Estimates for ideal, clean interfaces

* I-42d CuGaSe2(101) on F-43m AlSb(110): ML-r2SCAN+rVV10 ideal work of separation (W_sep) 0.7 J/m2